# Approximate values from a learned model for materials that may not exist (not calculations)

ErPt₂/Ge(110) interface by ML-r2SCAN → interface energy 0.36 J/m²